Estimated by a model fitted to DFT

* wurtzite AlN (P63mc), nearest-neighbour configuration of interstitial Na and one Mn atom in place of a host Al atom: ML-estimated HSE06 binding energy of the -1 complex 0.91 eV
* HfZrO4 (Pc), one Sc atom in place of a host Hf atom and Zn occupying one Zr site side by side, an ordered alloy: ML-predicted HSE06 pair binding energy (Sc_Hf(-1) + Zn_Zr(-2) → Sc_Hf–Zn_Zr(-3)) -0.2 eV